Compound & Space group & Case & Method & Surface formation energy [J/m^2] \\
\hline
La2Ho3Mn5Fe5P3C7 & P3m1 & (10-11) surface & ML-r2SCAN & 1.61 \\
Hg1 Pb1 Rb2 (111) & Cmcm, no. 63 & - & ML-r2SCAN & 0.21 \\
As3 Ga5 Se3 (111) & Cm, no. 8 & - & ML-r2SCAN & 0.62 \\
Nb2MoO3 & P4/mmm & (111) surface & ML-r2SCAN+rVV10 & 2.22 \\